Machine-learning estimates, not calculations

orthorhombic Si2N2O, N in place of one O atom paired with a Zn atom occupying a Si site / ML-estimated HSE06 / energy gain upon N_O(0) + Zn_Si(0) → N_O–Zn_Si(0) 1.53 eV
4H-SiC, H interstitial immediately neighbouring Sc at a site normally held by Si / estimated HSE06 / binding energy (positive if they attract) (Fermi level at mid-gap) 1.69 eV
α-quartz SiO2 (P3221), extra N atom between lattice sites in the first coordination shell of Fe at an interstitial site / ML-estimated HSE06 / neutral binding energy 2.81 eV
Ga2O3 (C2/m), Sb interstitial carrying total charge +1, β-phase / ML-r2SCAN / energy barrier for diffusion (excluding formation) 0.59 eV